Predictions of a model fitted to DFT for possibly hypothetical materials (not calculations).

a-Ta0.47Mg0.27Ge0.26O1.965 by ML-r2SCAN with HSE06's shift (remark: a learned potential made the glass; this method failed a lab check) → predicted Tauc-plot optical bandgap 4.95 eV
a-Ga20Ge47Te33 by ML-r2SCAN with HSE06's shift (remark: a learned potential made the glass; this method failed a lab check) → predicted Tauc-plot optical bandgap 0.59 eV
a-Si0.97Sr0.03O1.97 by ML-r2SCAN with HSE06's shift (remark: a learned potential made the glass; this method failed a lab check) → predicted Tauc-plot optical bandgap 7.59 eV
amorphous Hf46Mo41Al13 oxynitride with 28% N by ML-r2SCAN with HSE06's shift (remark: a learned potential made the glass; this method failed a lab check) → predicted Tauc-plot optical bandgap 3.27 eV
a-Ge0.62Mg0.38O1.62 by ML-r2SCAN with HSE06's shift (remark: a learned potential made the glass; this method failed a lab check) → predicted Tauc-plot optical bandgap 4.16 eV
a-Nb0.38Al0.35La0.27O1.88 by ML-r2SCAN with HSE06's shift (remark: a learned potential made the glass; this method failed a lab check) → predicted Tauc-plot optical bandgap 4.59 eV
a-Si0.83Li0.11P0.06O1.865 by ML-r2SCAN with HSE06's shift (remark: a learned potential made the glass; this method failed a lab check) → predicted Tauc-plot optical bandgap 7.59 eV
a-Hf0.48La0.28Ba0.24OxNy (N/(N+O) = 0.14) by ML-r2SCAN with HSE06's shift (remark: a learned potential made the glass; this method failed a lab check) → predicted Tauc-plot optical bandgap 3.88 eV
a-Pb0.35Sc0.31Zr0.2Y0.14O1.425 by ML-r2SCAN with HSE06's shift (remark: a learned potential made the glass; this method failed a lab check) → predicted Tauc-plot optical bandgap 3.28 eV
a-As17Ge45Nb38 by ML-r2SCAN with HSE06's shift (remark: a learned potential made the glass; this method failed a lab check) → predicted Tauc-plot optical bandgap 2.05 eV
amorphous Si65Ba25Co10 oxide by ML-r2SCAN with HSE06's shift (remark: a learned potential made the glass; this method failed a lab check) → predicted Tauc-plot optical bandgap 4.97 eV
a-Hf0.74Si0.26OxNy (N/(N+O) = 0.2) by ML-r2SCAN with HSE06's shift (remark: a learned potential made the glass; this method failed a lab check) → predicted Tauc-plot optical bandgap 4.26 eV